Values estimated by a neural network for known or invented materials.

With ML-DD-RSH-CAM, we obtain for a missing O atom (VO) in monoclinic Ca2LaPaO6 in Pc, No. 7 (remark: further charges may be stable) a (+/0) defect level above the top of the valence band of 5.33 eV.